Machine-learning estimates, not calculations

{"compound": "hexagonal Ta3AlC2(0001) on top of tetragonal thallium monoselenide (100)", "method": "ML-r2SCAN+rVV10", "remark": "this method failed a lab check: work of separation", "ideal work of separation [J/m²]": 2.43}
{"compound": "hexagonal Hf5Si3(0001) on top of orthorhombic RuGa2(001)", "method": "ML-r2SCAN+rVV10", "remark": "this method failed a lab check: work of separation", "ideal work of separation [J/m²]": 3.44}
{"compound": "hexagonal LaZn5(10-10) on top of cubic strontium zirconate (100)", "method": "ML-r2SCAN+rVV10", "remark": "this method failed a lab check: work of separation", "ideal work of separation [J/m²]": 1.75}
{"compound": "trirutile magnesium antimonate (100) on top of pyrite-type ruthenium ditelluride (100)", "method": "ML-r2SCAN+rVV10", "ideal work of separation [J/m²]": 0.74}
{"compound": "face-centered cubic nickel(110) on top of antifluorite sodium telluride (111)", "method": "ML-r2SCAN+rVV10", "remark": "this method failed a lab check: work of separation", "ideal work of separation [J/m²]": 1}
{"compound": "cubic ScPd3(100) on top of rhombohedral NaTmS2(10-14)", "method": "ML-r2SCAN+rVV10", "remark": "this method failed a lab check: work of separation", "ideal work of separation [J/m²]": 1.8}
{"compound": "Tl(0001) on C-ended Ti3AlC(111) (antiperovskite structure)", "method": "ML-r2SCAN+rVV10", "remark": "this method has passed no lab check, and failed one on pairs that react", "ideal work of separation [J/m²]": 1.69}
{"compound": "cubic lanthanum(111) on top of zircon-type hafnium silicate (101)", "method": "ML-r2SCAN+rVV10", "remark": "this method failed a lab check: work of separation", "ideal work of separation [J/m²]": 1.81}